README: all listed values are machine-learned estimates of what the stated method would give and should not be cited as calculations or measurements. Some random noise has been added.

With the ML-HSE06 functional, the capture energy (drop in energy on adding one neutral interstitial to the neutral cluster) for interstitial vanadium bound to a monovacancy with one S substituted in its first shell in silicon works out to 2.93 eV.
Checked the ML-HSE06 pair binding energy (neutral charge states, negative if unbound) for the 1NN complex of the Al_i defect with a single H interstitial in SiGe, ordered as zinc blende (the real alloy is random) and got about 1.63 eV.
For the Cu_i defect added to the Bi2V cluster in silicon, the ML-HSE06 interstitial detachment energy (cost of moving the added interstitial far from the cluster, all species neutral) is 2.8 eV.
Modelling a vacancy with one Te and three In on neighbouring lattice sites in germanium with ML-HSE06, one finds that the cluster binding energy (isolated neutral vacancy and dopants minus the neutral cluster) is 5.2 eV.
Q: What is the ML-HSE06 attachment energy (one extra neutral interstitial joining a neutral cluster, positive if bound) for vanadium at an interstitial site added to a vacancy decorated with one Ga on adjacent substitutional sites in germanium? A: about 3.2 eV.
In the ML-HSE06 description of an extra C atom between lattice sites immediately neighbouring interstitial vanadium in Si, the pairing energy (isolated neutral defects minus neutral pair, positive if bound) is 2.4 eV.
For reference, the ML-HSE06 pairing energy (isolated neutral defects minus neutral pair, positive if bound) for the 1NN complex of a substitutional Mo atom with substitutional Li in germanium is 1.39 eV.
If ML-HSE06 is used for an extra Cu atom between lattice sites paired with an extra Cr atom between lattice sites at nearest-neighbour distance in germanium, the resulting association energy (energy released on pairing, with all species neutral) is 0.48 eV.
The ML-HSE06 functional places the interstitial trapping energy (energy before capture minus energy after, neutral charge states throughout) for the Ru_i defect attached to a vacancy with two As on neighbouring lattice sites in germanium at 3.24 eV.
The ML-HSE06 data give the binding energy of the added interstitial for the complex formed when N at an interstitial site joins the Be3V cluster in Ge (Fd-3m) (remark: all defects neutral) as 4.6 eV.
System: the defect in germanium made by adding Al at an interstitial site to the dopant-decorated vacancy Bi4V; functional: ML-HSE06; trapping energy (energy released when the neutral cluster binds one more neutral interstitial): about 1.1 eV.
With ML-HSE06, the neutral binding energy (referenced to the two isolated neutral defects, positive if pairing is favoured) for a complex of a single Re atom replacing Si and Ca at a site normally held by Ge at nearest-neighbour separation in SiGe, ordered as zinc blende (the real alloy is random) is about 2.29 eV.
Turning to the Ca_Si substitutional defect in the first coordination shell of a vacancy on the Ge sublattice in SiGe, ordered as zinc blende (the real alloy is random), the ML-HSE06 pair stabilization energy (energy saved by combining two neutral defects into a neutral complex) amounts to 2.74 eV.
